# Approximate values from a learned model for materials that may not exist

Compound, Symmetry, Functional, Visible light transmittance of a 10 nm film [%]
tetragonal ordered Nb2Ga0.5Al0.5, P4/mcc, ML-r2SCAN, 18
orthorhombic La2Mg4CrGa, Amm2, ML-r2SCAN, 21